Estimated by a model fitted to DFT

{"compound": "m-hafnium oxide", "system": "complex of tin incorporated on the hafnium sublattice and molybdenum incorporated on the hafnium sublattice", "method": "surrogate HSE06 hybrid DFT", "remark": "shallow levels aren't counted", "transition level above valence band (-2/-3) [eV]": 5.02}